Machine-learning estimates, not calculations

{"compound": "zinc-blende GaAs", "space_group": "F-43m", "system": "Sn on the Ga site beside a Fe_Ga substitution", "method": "surrogate HSE06", "binding energy (positive if they attract) (between neutral defects) [eV]": 1.18}
{"compound": "SiGe", "space_group": "F-43m", "system": "interstitial Zr, q = +2, ordered zinc-blende", "method": "ML-predicted r2SCAN", "hopping barrier for long-range diffusion [eV]": 1.91}
{"compound": "β-Si3N4", "space_group": "P63/m", "system": "substitutional La on the Si site and Sn occupying one Si site on neighbouring sites", "method": "surrogate HSE06", "remark": "shallow levels aren't counted", "energy of the 0/-1 transition below the conduction band bottom [eV]": 4.37}
{"compound": "baddeleyite (ZrO2)", "system": "niobium at a zirconium site paired with a Zn_Zr substitution", "method": "estimated HSE06", "binding energy of the +2 complex [eV]": 0.07}
{"compound": "zinc-blende InP", "space_group": "F-43m", "system": "Mo-on-In substitution immediately neighbouring the Ti-on-In substitution", "method": "surrogate HSE06", "stabilization energy of the pair in Mo_In(+1) + Ti_In(+1) → Mo_In–Ti_In(+2) [eV]": -0.18}
{"compound": "Si-I", "system": "complex of a Be atom at an interstitial site and an extra, interstitial Fe atom", "method": "ML-estimated HSE06", "complex binding energy with E_F at the valence band's top [eV]": -0.32}
{"compound": "rhombohedral LaAlO3", "system": "Si in place of one Al atom next to Ta substituting for Al", "method": "surrogate HSE06", "remark": "shallow levels aren't counted", "E(+3/+2) − E_VBM [eV]": 4.32}
{"compound": "α-Al2O3", "system": "1NN complex of Ag at a site normally held by Al with one F atom in an interstitial position", "method": "ML-predicted HSE06", "binding energy (positive if they attract) (Ag_Al(0) + F_i(+1) → Ag_Al–F_i(+1)) [eV]": 0.85}
{"compound": "4H-SiC", "system": "-2 state of Ti_C–V_C pair", "method": "surrogate r2SCAN", "activation energy for migration [eV]": 4.23}
{"compound": "NiSi2", "system": "Si-site Cl with an adjacent Si vacancy, fluorite-type", "method": "ML-predicted r2SCAN", "hopping barrier for long-range diffusion [eV]": 1.64}
{"compound": "bulk 2H-MoS2", "system": "carbon substituting for sulfur next to a Zr_Mo substitution", "method": "surrogate HSE06", "reaction energy gain for C_S(0) + Zr_Mo(-2) → C_S–Zr_Mo(-2) [eV]": 0.03}
{"compound": "HfSiO4", "space_group": "I41/amd", "system": "Te hopping via vacancies, zircon-type, on O's site, paired with a vacancy of O, charge 0", "method": "ML-r2SCAN", "long-range migration barrier [eV]": 4.23}
{"compound": "wurtzite AlN", "system": "Ta_Al-O_i pair", "method": "estimated HSE06", "binding energy (positive if they attract) (Ta_Al(+1) + O_i(-2) → Ta_Al–O_i(-1)) [eV]": 1.93}
{"compound": "ZrSiO4", "space_group": "I41/amd", "system": "Ag_Si-Ga_Zr pair", "method": "ML-estimated HSE06", "defect-pair binding energy for Ag_Si(0) + Ga_Zr(0) → Ag_Si–Ga_Zr(0) [eV]": 1.29}
{"compound": "3C-GaP", "system": "Be_i defect with Cu substituting for Ga as its nearest neighbour", "method": "surrogate HSE06", "remark": "shallow levels aren't counted", "thermodynamic charge transition level (0/-2) from the valence band [eV]": 2.21}
{"compound": "monoclinic HfO2", "system": "Co at an interstitial site with interstitial C as its nearest neighbour", "method": "estimated HSE06", "remark": "shallow levels aren't counted", "distance of the +6/+5 level below the conduction band [eV]": 3.86}
{"compound": "wurtzite ZnO", "system": "Ni at an interstitial site directly beside a single Mn atom replacing Zn", "method": "surrogate HSE06", "E_B (neutral) [eV]": 0.43}
{"compound": "zinc-blende CdTe", "system": "Mn on Cd's site next to Sc on Cd's site", "method": "ML-predicted HSE06", "binding energy at E_F = the conduction band's bottom [eV]": 0.35}
{"compound": "crystalline InGaZnO4, with Ga and Zn ordered in rows", "system": "1NN complex of the Ge_In substitutional defect with the Li_Zn substitutional defect", "method": "surrogate HSE06", "remark": "shallow levels aren't counted", "+1/0 level, VBM-referenced [eV]": 0.33}
{"compound": "In2O3", "space_group": "Ia-3", "system": "+4 state of Fe on interstitial sites, bixbyite", "method": "ML-HSE06", "activation energy for migration [eV]": 1.11}
{"compound": "cubic BAs", "system": "V_B-K_i complex", "method": "ML-predicted HSE06", "complex binding energy with E_F at the valence band's top [eV]": 0.76}
{"compound": "rutile SnO2", "system": "interstitial F next to Ag occupying one Sn site", "method": "ML-predicted HSE06", "remark": "shallow levels aren't counted", "ε(+1/0) above the valence band maximum [eV]": 0.29}
{"compound": "alpha-CaF2", "system": "Ti on Ca's site next to Ti on Ca's site", "method": "surrogate HSE06", "remark": "shallow levels aren't counted", "thermodynamic +2/+1 level above the valence band [eV]": 5.82}
{"compound": "rutile TiO2", "space_group": "P42/mnm", "system": "Al atom occupying a Ti site paired with Ba on the Ti site", "method": "ML-estimated HSE06", "binding energy when E_F lies at the host's own trapped hole's level [eV]": 0.61}